Estimates, from a fitted model

For each compound: ML-estimated bulk modulus [GPa]; ML-estimated thermal conductivity λ [W/(cm K)]; ML-estimated volume per atom [Å³]; ML-estimated Debye temperature θ_D [kelvin]; ML-estimated isotropic shear modulus [gigapascals]
Nb0.68Cr0.32B | 270 0.242 10.41 750 200
Mn1.8Ni0.2Au | 110 0.248 15.45 280 55
TmSi2Pd4 | 160 0.116 15.63 290 54
InFe3Te2 | 42 0.054 20.1 200 23
Se4N | 15 0.0145 24.6 160 9
Sr2MgCu2Se2O2 (I4/mmm) | 71 0.0194 16.93 290 42
CuO6 | 15 0.0364 13.16 270 12
MgO3Te | 63 0.0233 13.49 380 41
HoO | 150 0.252 13.78 360 90
PdZn2 | 120 0.83 14.93 290 37
GaMg2N4Sb | 140 0.166 12.79 560 74
Mn2Hg3 | 63 0.113 19.20 170 24
SrSc2(SO3)4 | 33 0.0233 14.75 350 20
Cu9MgO20P4 | 90 0.0278 11.12 460 44
Re0.14Mo0.86B2 (R-3m, #166) | 300 0.410 8.94 750 210
Ca2.99Mg0.01Fe1.98Al0.02Si3O12 | 160 0.075 10.96 730 90
TiFO | 130 0.0323 11.23 530 58
Mn3CoN | 150 0.142 11.32 470 90
SrYGe4N7 | 150 0.0439 13.08 520 79
RbEuFe4P4 | 62 0.0382 17.79 340 48
Ge3Se4 (Pnma, #62) | 24 0.0139 25.5 190 14
Al1.88Fe0.12O3 | 230 0.129 9.14 890 120
LiAg3Rh1.9Sn0.1O6 | 110 0.0164 12.48 270 27
LuSb2O4 | 60 0.0222 16.34 270 27